Compound; Space group; Case; Functional; Remark; Result
Tl3BSe3; P21/m; Cu on Tl's site, in the growth that favours it most; ML-r²SCAN+rVV10 with HSE06 band edges; further charges may be stable; formation energy with Fermi level in mid gap 0.87 eV
SrMgO₂; P3₁21, trigonal; -; ML-r2SCAN meta-GGA; -; mean electron effective mass 0.43 electron masses